Calculated results with some random noise added

{"compound": "θ-Al2O3", "system": "empty O lattice site paired with an empty Al lattice site at nearest-neighbour distance", "method": "approximate HSE06", "+1/0 ionization level above the VBM [eV]": 0.85}
{"compound": "zinc-blende InP", "system": "diffusing C interstitials with charge 0, unpaired electrons: 2", "method": "approximate r2SCAN", "remark": "If the spin changes on the way, to 0 unpaired electrons, the barrier in r2SCAN could be as low as 1.05 eV; If the spin changes on the way, to 0 unpaired electrons, the barrier in HSE06 could be as low as 1.12 eV", "hopping barrier for long-range diffusion (in all three dimensions) [eV]": 1.12}
{"compound": "monoclinic ZrO2", "system": "empty O lattice site next to Nb substituting for Zr", "method": "approximate HSE06", "transition level for 0/-1 relative to the VBM [eV]": 4.97}
{"compound": "wurtzite GaN", "system": "complex of Sc at a Ga site and a Li interstitial", "method": "approximate HSE06", "binding energy evaluated at the valence band's top [eV]": -0.02}
{"compound": "polar orthorhombic HfO2", "system": "Ti on the Hf site next to interstitial O", "method": "approximate HSE06", "remark": "the host may rearrange around O_i(+2)", "energy lowering upon pairing, Ti_Hf(0) + O_i(+2) → Ti_Hf–O_i(+2) [eV]": 0.7}
{"compound": "bixbyite Y2O3", "system": "H_i-O_i complex", "method": "approximate HSE06", "equilibrium binding energy at the host's own trapped hole's level [eV]": -0.4}
{"compound": "Hf0.5Zr0.5O2 in hafnia's polar orthorhombic form, with Hf and Zr in alternate (001) planes", "system": "nearest-neighbor pair of interstitial H and a La_Zr substitution", "method": "approximate HSE06", "binding energy for E_F pinned at the conduction band's bottom [eV]": 0.41}
{"compound": "wurtzite AlN", "space_group": "P63mc", "system": "Ga_Al-V_N complex", "method": "approximate HSE06", "location of ε(0/-1) above the valence band edge [eV]": 4.41}
{"compound": "4H-SiC", "space_group": "P63mc", "system": "Sc on Si's site next to vanadium (V, which isn't a vacancy) on Si's site", "method": "approximate HSE06", "binding energy Eb (Sc_Si^{-} + vanadium_Si^{0} → (Sc_Si-vanadium_Si)^{-}, positive if bound) [eV]": 0.2}
{"compound": "alpha-quartz SiO2", "space_group": "P3221", "system": "arsenic at a silicon site paired with carbon replacing an oxygen atom", "method": "approximate HSE06", "remark": "As_Si–C_O can rearrange into a lower defect", "location of ε(0/-1) above the valence band edge [eV]": 5.26}
{"compound": "zinc-blende GaAs", "system": "copper at a gallium site paired with zinc on the gallium site", "method": "approximate HSE06", "binding energy associated with Cu_Ga(-1) + Zn_Ga(-1) → Cu_Ga–Zn_Ga(-2) [eV]": -0.25}
{"compound": "CaF2", "space_group": "Fm-3m", "system": "migration of interstitial gold, fluorite-type, charge -1", "method": "approximate r2SCAN", "remark": "In r2SCAN a form with the displaced host atom further from the guest, or the host further rearranged, lies up to 0.6 eV below the lowest compact form; The lowest form's or the saddle's largest moves, in the smaller cell and then in HSE06, add up to over 0.8 Å, so HSE06's value is less sure", "migration barrier (within the (1 1 1) plane) [eV]": 0.44}
{"compound": "InGaZnO4", "space_group": "P2/m", "system": "N_O substitutional defect as a nearest neighbour of a vacancy on the O sublattice, an ordered alloy", "method": "approximate HSE06", "fixed-charge binding energy for N_O(-1) + v_O(0) → N_O–v_O(-1) [eV]": 0.58}
{"compound": "silicon", "system": "first-neighbour pair formed by a single Ga atom replacing Si and Au occupying one Si site", "method": "approximate HSE06", "binding energy at E_F = the valence band's top [eV]": 1.1}
{"compound": "bulk hexagonal BN", "system": "nearest-neighbor pair of O in place of one N atom and Mg substituting for B", "method": "approximate HSE06", "binding energy (positive if they attract) (between neutral defects) [eV]": 6.13}
{"compound": "SrTiO3", "system": "+2 state of Ag on interstitial sites, tetragonal, unpaired electrons: 1", "method": "approximate HSE06", "energy barrier for diffusion (excluding formation) (in all three dimensions) [eV]": 1.28}